Estimates, from a fitted model

# ML-estimated Debye temperature [K]
Ir0.97C0.03, 410
Fe0.72Co0.28Pt, 300
TiGe (P2_13), 470
MnCdO3, 430
Nb20.4Ru5.7Ge3.12Si0.78, 400
Sr4Ir2O, 190
Bi1.82Sn0.18Pd, 160
SiW3, 440
La3Zr0.1Ni1.9B2N2.9, 330
LaCuAsO, 310
NdPd2Sb2, 210
LuRu2Sn2, 240
SrHgS2, 200
InAs0.98Sb0.02, 240
Gd0.9La0.1MgPt, 210
Gd2Si, 250